Estimates, from a fitted model

La$_{0.9}$Dy$_{0.1}$TmO$_{3}$ has an ML-estimated thermal conductivity of 1.00 W/mK at room temperature.
The room-temperature ML-estimated thermal conductivity of Mg$_{4}$Er$_{8}$Ba$_{5}$S$_{21}$ comes to 1.2 W m⁻¹ K⁻¹.
entry: RbKI$_{2}$ | ML-estimated total thermal conductivity | 1.34 W/(m K)
At ambient conditions the ML-estimated thermal conductivity of NbSc$_{3}$ is 4.08 W/(m K).